Estimated by a model fitted to DFT

- P-3m1 Ta2C(10-10) on Pnma SrCaSi(101): ML-estimated r2SCAN+rVV10 (remark: this method failed a lab check: work of separation) work per unit area to separate the interface into two free surfaces 2.55 J/m²
- P63/mmc Ru(0001) on Fm-3m NaI(110): ML-estimated r2SCAN+rVV10 (remark: this method failed a lab check: work of separation) work per unit area to separate the interface into two free surfaces 0.77 J/m²
- tetragonal BaMoO4 (001)/hexagonal PbI2 (0001) stack: ML-estimated r2SCAN+rVV10 work per unit area to separate the interface into two free surfaces 0.24 J/m²
- Pm-3m FeCo(110) on F-43m BAs(110): ML-estimated r2SCAN+rVV10 (remark: this method failed a lab check: work of separation) work per unit area to separate the interface into two free surfaces 2.99 J/m²
- hexagonal HfB2 (10-11)/tetragonal GeO2 (110) stack: ML-estimated r2SCAN+rVV10 (remark: this method failed a lab check: work of separation) work per unit area to separate the interface into two free surfaces 1.74 J/m²
- cubic AuZn (100)/rhombohedral Sb2TeSe2 (0001) stack: ML-estimated r2SCAN+rVV10 (remark: this method failed a lab check: work of separation) work per unit area to separate the interface into two free surfaces 0.7 J/m²
- Imma BaPbO3(121) on Immm K2PtS2(011): ML-estimated r2SCAN+rVV10 work per unit area to separate the interface into two free surfaces 0.61 J/m²
- hexagonal Ru (0001)/tetragonal Li2CN2 (101) stack: ML-estimated r2SCAN+rVV10 (remark: this method failed a lab check: work of separation) work per unit area to separate the interface into two free surfaces 0.83 J/m²
- C15 YPt2 (111)/γ-AgI (111)A stack: ML-estimated r2SCAN+rVV10 (remark: this method failed a lab check: work of separation) work per unit area to separate the interface into two free surfaces 1.62 J/m²
- tetragonal PtS (001)/tetragonal Ba2OTe (001) stack: ML-estimated r2SCAN+rVV10 work per unit area to separate the interface into two free surfaces 0.48 J/m²
- L12 VRh3 (100)/tetragonal InBi (001) stack: ML-estimated r2SCAN+rVV10 work per unit area to separate the interface into two free surfaces 2.74 J/m²
- orthorhombic YSi (111)/monoclinic Nb2O5 (001) stack: ML-estimated r2SCAN+rVV10 (remark: this method failed a lab check: work of separation) work per unit area to separate the interface into two free surfaces 1.47 J/m²
- Im-3m V(100) on Ia-3 Y2O3(110): ML-estimated r2SCAN+rVV10 (remark: this method failed a lab check: work of separation) work per unit area to separate the interface into two free surfaces 1.9 J/m²
- orthorhombic ZrSi (111)/rock-salt CdO (100) stack: ML-estimated r2SCAN+rVV10 (remark: this method failed a lab check: work of separation) work per unit area to separate the interface into two free surfaces 1.84 J/m²
- orthorhombic Co2Si (100)/orthorhombic perovskite NaMgF3 (001) stack: ML-estimated r2SCAN+rVV10 (remark: this method failed a lab check: work of separation) work per unit area to separate the interface into two free surfaces 0.88 J/m²
- fcc Pb (111)/orthorhombic ScGe2 (010) stack: ML-estimated r2SCAN+rVV10 work per unit area to separate the interface into two free surfaces 1.35 J/m²
- C15 ScNi2 (111)/cubic TmAu (110) stack: ML-estimated r2SCAN+rVV10 work per unit area to separate the interface into two free surfaces 3.12 J/m²
- P63/m Nb3S4(10-10) on F-43m BeTe(110): ML-estimated r2SCAN+rVV10 (remark: this method failed a lab check: work of separation) work per unit area to separate the interface into two free surfaces 0.86 J/m²
- trigonal Ag2BaS2 (0001)/rhombohedral SbI3 (0001) stack: ML-estimated r2SCAN+rVV10 work per unit area to separate the interface into two free surfaces 0.45 J/m²
- L12 ScRh3 (111)/palmierite-type Sr3V2O8 (0001) stack: ML-estimated r2SCAN+rVV10 (remark: this method failed a lab check: work of separation) work per unit area to separate the interface into two free surfaces 1.26 J/m²
- orthorhombic RuB2 (110)/tetragonal SnF4 (001) stack: ML-estimated r2SCAN+rVV10 (remark: this method failed a lab check: work of separation) work per unit area to separate the interface into two free surfaces 0.81 J/m²
- cubic SrPd2 (110)/fcc Au (110) stack: ML-estimated r2SCAN+rVV10 work per unit area to separate the interface into two free surfaces 2.5 J/m²
- orthorhombic CoGe2 (110)/cubic InP (110) stack: ML-estimated r2SCAN+rVV10 (remark: this method failed a lab check: work of separation) work per unit area to separate the interface into two free surfaces 1.71 J/m²
- cubic YH2 (111)/hexagonal TaB2 (10-11) stack: ML-estimated r2SCAN+rVV10 work per unit area to separate the interface into two free surfaces 2.03 J/m²
- P63/mmc MnAs(10-10) on Pmc21 AlGaN2(100) [wurtzite (11-20)]: ML-estimated r2SCAN+rVV10 (remark: this method failed a lab check: work of separation) work per unit area to separate the interface into two free surfaces 1.08 J/m²
- tetragonal TiAl (101)/hexagonal Re (0001) stack: ML-estimated r2SCAN+rVV10 work per unit area to separate the interface into two free surfaces 5.26 J/m²
- orthorhombic Nb3B4 (001)/orthorhombic Rb2PtS2 (001) stack: ML-estimated r2SCAN+rVV10 (remark: this method failed a lab check: work of separation) work per unit area to separate the interface into two free surfaces 0.36 J/m²
- P-3m1 NiTe2(0001) on I41/amd HfSiO4(100): ML-estimated r2SCAN+rVV10 (remark: this method failed a lab check: work of separation) work per unit area to separate the interface into two free surfaces 0.35 J/m²
- Pm-3n Mo3Ge(111) on Pnma PdGe(011): ML-estimated r2SCAN+rVV10 work per unit area to separate the interface into two free surfaces 3.57 J/m²
- tetragonal TiGa3 (112)/tetragonal Ni2B (211) stack: ML-estimated r2SCAN+rVV10 work per unit area to separate the interface into two free surfaces 3.53 J/m²
- tetragonal Zr5Te4 (100)/cubic HfN (100) stack: ML-estimated r2SCAN+rVV10 work per unit area to separate the interface into two free surfaces 0.77 J/m²
- I4/mcm Mo2B(101) on R-3m CaCN2(01-12): ML-estimated r2SCAN+rVV10 (remark: this method failed a lab check: work of separation) work per unit area to separate the interface into two free surfaces 1.51 J/m²